Estimated by a model fitted to DFT

| crystal | system | functional | remark | transition level below conduction band (+3/+2) [eV] |
|---|---|---|---|---|
| rutile TiO2 | nearest-neighbor pair of a Be interstitial and Mn substituting for Ti | ML-estimated HSE06 | shallow levels aren't counted | 2.6 |